Neural-network predictions for materials that may not exist.

[ML-r2SCAN and r2SCAN+rVV10] ZnSb2 in P41212: static dielectric constant = 15